Read every value below as a machine-learned estimate of what the stated method would give, not as a calculation or measurement. Some random noise has been added.

For the nearest-neighbour pair of Te substituting for Se and a single C adatom in single-layer molybdenum diselenide, the pairing energy (isolated neutral defects minus neutral pair, positive if bound) expected from ML-predicted HSE06 hybrid DFT is 0.4 eV.
Method: ML-predicted HSE06 hybrid DFT; property: binding energy (neutral pair from neutral constituents, > 0 is attractive); structure: Bi on Se's site next to interstitial Nb in 2H-WSe2 (P63/mmc); value: 1.46 eV.
Entry for S on F's site next to interstitial Co in CaF2 (Fm-3m): ML-predicted HSE06 hybrid DFT binding energy (positive if they attract) (between neutral defects) = 6.20 eV.
The binding energy of the complex (neutral pair from neutral constituents, positive if bound) that ML-predicted HSE06 hybrid DFT assigns to a Ta_i-Si_Te pair in cubic CdTe is 3.37 eV.
If ML-predicted HSE06 hybrid DFT is used for the (v(Al)–Clᵢ) defect complex in rhombohedral lanthanum aluminium oxide, the resulting E_b (> 0 is attractive) for neutral pair from neutral constituents is about 4.4 eV.
For a vacancy of Si next to Ru on Si's site in 4H-SiC (P63mc), the ML-predicted HSE06 hybrid DFT binding energy for neutral pair from neutral constituents (energy released on pairing) is about 1.1 eV.
What does ML-predicted HSE06 hybrid DFT give for the binding energy (positive if they attract) (between neutral defects) of Sr on In's site next to interstitial Sc in zinc-blende InP (F-43m)? 2.1 eV.
Note that the ML-predicted HSE06 hybrid DFT pair binding energy for neutral pair from neutral constituents (> 0 is attractive) for a pair made of Ti in an interstitial position and Co in an interstitial position in corundum (aluminum(III) oxide) is 1.2 eV.
Note on a pair of adjacent defects in single-layer tungsten disulfide comprising the As_S substitutional defect and Fe at a site normally held by W: neutral-pair binding energy with ML-predicted HSE06 hybrid DFT is 1.3 eV.
What does ML-predicted HSE06 hybrid DFT give for the binding energy (positive if they attract) (between neutral defects) of the vacancy-As pair (V_C–As_Si) in zinc blende carborundum? 1.5 eV.
Within the ML-predicted HSE06 hybrid DFT approximation, the binding energy (positive if they attract) (between neutral defects) for Sb on O's site next to Ta on Sc's site in cubic Sc2O3 (Ia-3) takes the value 2.06 eV.
Evaluating the binding energy (positive if they attract) (between neutral defects) for a vacancy of O next to interstitial Mo in ZrSiO4 (I41/amd) with ML-predicted HSE06 hybrid DFT gives 3.30 eV.
In this work, the E_bind (neutral defects, energy cost of separating the pair) for a complex of Ag at an interstitial site and Cr at an interstitial site in zircon-type ZrSiO4 at the ML-predicted HSE06 hybrid DFT level is -0.18 eV.
ML-predicted HSE06 hybrid DFT binding energy for neutral pair from neutral constituents (positive if bound) for the complex formed by Ta at an interstitial site and Ti at an interstitial site in cubic cadmium telluride: 2.1 eV.
